Mg2ZrO4 in C2/m, No. 12, (11-1) facet, from the bulk band edges by ML-HSE06 => ionization potential (IP) 6.79 eV
BaCuScSe3 in Cmcm, No. 63, (130) facet, from the bulk band edges by ML-r2SCAN => ionization potential (IP) 3.93 eV